Estimates for ideal, clean interfaces

Si3Ge(110) (P-4m2) [diamond structure (100)] covered by Cu2ZnSnS4(001) (I-4) was studied in ML-r2SCAN+rVV10, where its work of separation W_sep equals 1.46 J/m2.
Within ML-r2SCAN+rVV10, BeS(110) (F-43m) covered by LaRh(111) (Cmcm) (remark: this method failed a lab check: work of separation) is found to have a work of separation W_sep of 0.94 J/m2.
Within ML-r2SCAN+rVV10, Sr2ZnN2(001) (I4/mmm) covered by TiW(100) (Fd-3m) [bcc (100)] (remark: this method failed a lab check: work of separation) is found to have a work of separation W_sep of 1.63 J/m2.
Within ML-r2SCAN+rVV10, Pt3Te4(0001) (R-3m) covered by Co2FeGa(111) (Fm-3m) is found to have a work of separation W_sep of 2.32 J/m2.
I41/amd Sn(110) on Pm-3m SrTl(110) was studied in ML-r2SCAN+rVV10, where its work of separation W_sep equals 1.48 J/m2.
TbAs(100) (Fm-3m) covered by Al(100) (Fm-3m) was studied in ML-r2SCAN+rVV10, where its work of separation W_sep equals 1.37 J/m2.
Within ML-r2SCAN+rVV10, Pm-3m YZn(110) on P-31c Ti6O(0001) is found to have a work of separation W_sep of 3.11 J/m2.
BiGaO3(001) (Pcca) covered by Cu3Au(100) (Pm-3m) was studied in ML-r2SCAN+rVV10 (remark: this method failed a lab check: work of separation), where its work of separation W_sep equals 1.17 J/m2.